Estimated by a model fitted to DFT

| Compound | Space group | System | Functional | Remark | Result |
|---|---|---|---|---|---|
| C | Fd-3m | F substituting C and migrating via a C vacancy in charge state 0, diamond-cubic | ML-r2SCAN | - | long-range migration barrier 4.93 eV |
| monoclinic hafnium oxide | - | pair made of the oxygen self-interstitial and an interstitial vanadium atom | estimated HSE06 | - | binding energy (positive if they attract) (O_i(-2) + vanadium_i(0) → O_i–vanadium_i(-2)) 0.37 eV |
| wurtzite GaN | P63mc | single Fe atom replacing Ga with Br occupying one N site as its nearest neighbour | surrogate HSE06 | - | energy gain upon Br_N(+2) + Fe_Ga(0) → Br_N–Fe_Ga(+2) 0.18 eV |
| rutile TiO2 | - | Si atom occupying an O site paired with Y substituting for Ti | estimated HSE06 | shallow levels aren't counted | ε(+1/-1) − E_V 2.62 eV |